Estimates for ideal, clean interfaces

cubic Li2S(110)/orthorhombic Sr3SiO(100) was studied in surrogate r²SCAN+rVV10, where its ideal work of separation equals 0.63 J/m².

Within surrogate r²SCAN+rVV10, P63/mmc TiSe(10-10) on Cmcm ZrSi(010) is found to have an ideal work of separation of 1.22 J/m².

Within surrogate r²SCAN+rVV10, hexagonal Co(0001)/rhombohedral RbSmS2(10-14) (remark: this method failed a lab check: work of separation) is found to have an ideal work of separation of 1.41 J/m².

Within surrogate r²SCAN+rVV10, orthorhombic AuSn4(010)/hexagonal Co(10-10) is found to have an ideal work of separation of 2.64 J/m².